Estimates for ideal, clean interfaces

Within ML-r2SCAN+rVV10, Pt(001) on Ti-ended Ti2GaC(0001) (211 MAX structure) (remark: this method has passed no lab check, and failed one on pairs that react) is found to have an ideal work of separation (W_sep) of 6.73 J m-2.

rock-salt InTe (100)/antiperovskite Ti3InN (100) was studied in ML-r2SCAN+rVV10, where its separation work equals 2.17 J m-2.